A fitted model's guesses for materials that may not exist.

Crystal & Functional & Result \\
\hline
Cs$_{2}$Se$_{3}$(010)/Ba$_{4}$Ta$_{2}$O$_{9}$(10-12) & ML-r²SCAN+rVV10 with HSE06 band edges & barrier height for holes going from Cs$_{2}$Se$_{3}$ to Ba$_{4}$Ta$_{2}$O$_{9}$ 1.53 eV \\
lithium fluoride (100)/copper indium telluride (110) & ML-r²SCAN+rVV10 with HSE06 band edges & barrier height for holes going from LiF to CuInTe$_{2}$ -4.97 eV \\
germanium selenide (100)/gallium arsenide (110) & ML-r²SCAN+rVV10 with HSE06 band edges & barrier height for holes going from GeSe to GaAs 0.01 eV \\
barium metaplumbate (001)/Ca$_{3}$AsN(100) & ML-r²SCAN+rVV10 with HSE06 band edges & barrier height for holes going from BaPbO$_{3}$ to Ca$_{3}$AsN -1.36 eV \\
Ge$_{2}$As$_{2}$Te$_{5}$(0001)/Bi$_{2}$Te$_{2}$S(0001) & ML-r²SCAN+rVV10 with HSE06 band edges & barrier height for holes going from Ge$_{2}$As$_{2}$Te$_{5}$ to Bi$_{2}$Te$_{2}$S 0.58 eV \\
F-43m CdTe(111)B on Pmc21 InGaN2(100) [wurtzite (11-20)] & ML-r²SCAN+rVV10 with HSE06 band edges & barrier height for holes going from CdTe to InGaN$_{2}$ 0.14 eV \\
trigonal lanthanum oxide (0001)/rubidium hexachlorotellurate (100), fit 2 & ML-r²SCAN+rVV10 with HSE06 band edges & barrier height for holes going from La$_{2}$O$_{3}$ to Rb$_{2}$TeCl$_{6}$ 0.10 eV \\
SnF$_{3}$(100)/barium selenide (100) & ML-r²SCAN+rVV10 with HSE06 band edges & barrier height for holes going from SnF$_{3}$ to BaSe -1.94 eV \\